# Output of a DFT surrogate for materials that may not exist (not calculations)

Q: What does ML-DFT-HSE06 give for amorphous TiO2–GeO2–Y2O3 (50.3 mol% TiO2, 45 mol% GeO2, 4.7 mol% Y2O3) (remark: a learned potential made the glass)?
A: The predicted electronic gap counting tail states is 4.34 eV.

Q: What does ML-r2SCAN+rVV10 give for cubic TiIr3(110) covered by cubic ThN(111) (remark: this method failed a lab check)?
A: The work of separation W_sep is 5.05 J/m².